formula	space group	system	functional	remark	result
BaSiP2	I4/mcm, No. 140	-	ML-DFT-HSE06	-	estimated bandgap 0.88 eV
Bi4Se3(0001) (R-3m) on Na2O(111) (Fm-3m), coincidence cell 2	-	-	ML-r²SCAN+rVV10 with HSE06 band edges	this method failed a lab check	n-type Schottky barrier 2.82 eV
Ho2Zn17	R-3m, No. 166	-	ML-DFT-r2SCAN	-	plasma energy ħω_p 4.45 eV
Li6Cu	Cmcm, No. 63	(110) face	ML-DFT-PBEsol	-	surface energy per unit area 0.51 J/m²